Estimated by a model fitted to DFT

estimated r²SCAN+rVV10 run on Pnma Ru2Si(100) on P63/mmc Mg(10-10) finished: work of separation = 3.36 J/m²
estimated r²SCAN+rVV10 run on Pnma PdSi(101) on P4/mmm CuAu(110) finished: work of separation = 2.66 J/m²